Estimates, from a fitted model

Cs2CuC2O6 has a room-temperature ML-estimated Debye θ of 201 K.

The ML-estimated Debye temperature of OsGa3Ce takes the value 300 kelvin.